Within an ML model of a dielectric-dependent hybrid+SOC, the interface of PbTi₀.₇₅Zr₀.₂₅O₃ with Ba₀.₅Ca₀.₅Hf₀.₇₅Ge₀.₂₅O₃, (001) orientation, at the in-plane lattice constant of CaZrO₃ (remark: this method failed a lab check) is found to have a ΔEc (second layer relative to the first layer) of 2.47 eV.
Within an ML model of a dielectric-dependent hybrid+SOC, the interface of KNbO₃ with Pb₀.₅Ba₀.₅TiO₃, (001) orientation, at the in-plane lattice constant of Ba₀.₅Sr₀.₅TiO₃ (remark: this method failed a lab check) is found to have a ΔEc (second layer relative to the first layer) of 0.46 eV.
the interface of β-In₀.₅Al₁.₅O₃ with β-Ga₀.₅Al₁.₅O₃, (2̄01) orientation, at the in-plane lattice constant of β-Al₀.₅In₀.₂₅Ga₁.₂₅O₃ was studied in an ML model of a dielectric-dependent hybrid+SOC (remark: this method failed a lab check), where its ΔEc (second layer relative to the first layer) equals 0.15 eV.
LaGa0.25Sc0.75O3/SrHf0.25Sn0.75O3 on PbZr0.75Sn0.25O3(001) was studied in an ML model of a dielectric-dependent hybrid+SOC (remark: this method failed a lab check), where its ΔEc (second layer relative to the first layer) equals -1.66 eV.
the interface of Ca₀.₅Ba₀.₅SnO₃ with Bi₀.₅La₀.₅ScO₃, (001) orientation, at the in-plane lattice constant of KTaO₃ was studied in an ML model of a dielectric-dependent hybrid+SOC (remark: this method failed a lab check), where its ΔEc (second layer relative to the first layer) equals 1.33 eV.
Within an ML model of a dielectric-dependent hybrid+SOC, the interface of LaScO₃ with SrTi₀.₅Sn₀.₅O₃, (001) orientation, at the in-plane lattice constant of Ag₀.₅Na₀.₅TaO₃ (remark: this method failed a lab check) is found to have a ΔEc (second layer relative to the first layer) of -1.27 eV.
Within an ML model of a dielectric-dependent hybrid+SOC, the interface of β-Ga₂O₃ with β-Ga₁.₇₅Al₀.₂₅O₃, (001) orientation, at the in-plane lattice constant of β-In₀.₅Ga₁.₅O₃ (remark: this method failed a lab check) is found to have a ΔEc (second layer relative to the first layer) of 0.16 eV.
Within an ML model of a dielectric-dependent hybrid+SOC, the interface of Na₀.₅K₀.₅NbO₃ with Sr₀.₅Ba₀.₅ZrO₃, (001) orientation, at the in-plane lattice constant of PbHf₀.₂₅Sn₀.₇₅O₃ (remark: this method failed a lab check) is found to have a ΔEc (second layer relative to the first layer) of 2.11 eV.
Within an ML model of a dielectric-dependent hybrid+SOC, the interface of PbZrO₃ with SrHfO₃, (001) orientation, at the in-plane lattice constant of SrZrO₃ (remark: this method failed a lab check) is found to have a ΔEc (second layer relative to the first layer) of 1.72 eV.
the interface of β-Ga₁.₅In₀.₅O₃ with β-Al₁.₂₅In₀.₂₅Ga₀.₅O₃, (2̄01) orientation, at the in-plane lattice constant of β-Al₀.₅In₀.₂₅Ga₁.₂₅O₃ was studied in an ML model of a dielectric-dependent hybrid+SOC (remark: this method failed a lab check), where its ΔEc (second layer relative to the first layer) equals 0.87 eV.
the interface of β-Al₀.₇₅In₀.₅Ga₀.₇₅O₃ with β-Al₁.₂₅In₀.₅Ga₀.₂₅O₃, (2̄01) orientation, at the in-plane lattice constant of β-In₀.₂₅Ga₁.₇₅O₃ was studied in an ML model of a dielectric-dependent hybrid+SOC (remark: this method failed a lab check), where its ΔEc (second layer relative to the first layer) equals 0.41 eV.
Within an ML model of a dielectric-dependent hybrid+SOC, SrGeO3/KNb0.75Sb0.25O3 on SrTiO3(001) (remark: this method failed a lab check) is found to have a ΔEc (second layer relative to the first layer) of 0.72 eV.